Properties predicted by machine learning for real and hypothetical materials (not simulated directly)

ML-r2SCAN meta-GGA gives Al in Ir at 750 K a free energy of segregation to grain boundaries of -0.23 eV.
ML-HSE06 hybrid DFT predicts that Na14Hf2PO13F [I-4m2, #119] has an electronic permittivity of 2.44.
ML-r2SCAN meta-GGA predicts that AgGaSe2 [I-42d, #122] has a mean linear thermal expansion at 300 K of 6.8 ppm/K.
ML-r²SCAN+rVV10 gives a-B0.37Y0.28Hf0.27Ta0.08O1.71 (remark: a learned potential made the glass) a Young's modulus of 102 GPa.
ML-r²SCAN with HSE06's shift gives amorphous Ba52Ta48 oxide (remark: a learned potential made the glass; this method failed a lab check) an estimated Tauc gap of 5.28 eV.
ML-r2SCAN meta-GGA predicts that Ca8Cu2Zn [C2/m] has a plasma frequency of 2.83 eV.
ML-r²SCAN+rVV10 predicts that a-Se0.78S0.15P0.07 (remark: a learned potential made the glass) has a Young's modulus of 11.4 GPa.
ML-r²SCAN+rVV10 with HSE06 band edges predicts that Pd3P2S8(0001) grown on NaLuS2(0001) has a valence offset (film less substrate) of -2.06 eV.